A fitted model's guesses for materials that may not exist

Crystal & Space group & System & Functional & Remark & Result \\
\hline
Ti3Co4As4 & Pm & - & ML-r2SCAN meta-GGA & - & plasma frequency ωp 1.0 eV \\
KLi2Mg3As3 & P4/nmm & temperature: 300 & ML-r2SCAN meta-GGA & - & average lattice thermal conductivity κL at 300 K without isotope scattering (Boltzmann transport equation, r2SCAN) 4 W/m·K \\
glassy 55Y2O3·45B2O3 & - & - & ML-r²SCAN+rVV10 & a learned potential made the glass & volumetric mass density 4.2 g cm⁻³ \\
ZnKAsO4(010) surface & P21/m, no. 11 & - & ML-r2SCAN meta-GGA & - & surface energy 0.4 J/m² \\